ML-r2SCAN gives orthorhombic strontium aluminate in #63 a predicted band gap of 4.53 eV.